Machine-learning estimates, not calculations

- rutile SnO2, F_i defect paired with Ca at a site normally held by Sn at nearest-neighbour distance: ML-estimated HSE06 binding energy (positive if they attract) (Ca_Sn(-2) + F_i(-1) → Ca_Sn–F_i(-3)) -0.31 eV